Estimated by a model fitted to DFT

formula & space group & case & theory & remark & result \\
\hline
wurtzite AlN & P63mc & Ti on Al's site next to interstitial Fe & surrogate HSE06 & - & binding energy (isolated defects minus complex) for (Ti$_\text{Al}$-Fe$_\text{i}$)$^{2+}$ from Ti$_\text{Al}^{+}$ + Fe$_\text{i}^{+}$ -0.45 eV \\
alpha-Al2O3 & R-3c & C on O's site next to Nb on Al's site & ML-HSE06 & shallow levels aren't counted & acceptor level (0/-) above E$_v$ 5.84 eV \\